Estimates for ideal, clean interfaces

orthorhombic BaTiO3(100) with a NaTmS2(10-14) overlayer
functional: ML-estimated r²SCAN+rVV10
work of separation: 1.71 J/m2

Rb2PbCl6(111) with a LaPb3(111) overlayer
functional: ML-estimated r²SCAN+rVV10
remark: this method failed a lab check: work of separation
work of separation: 1.62 J/m2

Si2N2O(110) with an IrF3(01-12) overlayer
functional: ML-estimated r²SCAN+rVV10
work of separation: 2.29 J/m2

TiB2(0001) with an Ir4Si5(001) overlayer
functional: ML-estimated r²SCAN+rVV10
work of separation: 5.17 J/m2